Machine-learning estimates, not calculations

1. anatase (TiO2), P_O-H_i complex: ML-predicted HSE06 binding energy (positive if they attract) (P_O(-1) + H_i(+1) → P_O–H_i(0)) 0.41 eV
2. α-Al2O3, one As atom in place of a host Al atom adjacent to Si occupying one Al site: ML-predicted HSE06 Fermi-level-dependent binding energy at mid-gap 0.18 eV
3. α-quartz SiO2, nearest-neighbor pair of substitutional Al on the Si sublattice and Ag on the Si site: ML-HSE06 binding energy with pair and constituents neutral 1.29 eV
4. wurtzite AlN, B on Al's site next to Br on N's site: ML-HSE06 complex binding energy for total charge 0 1.46 eV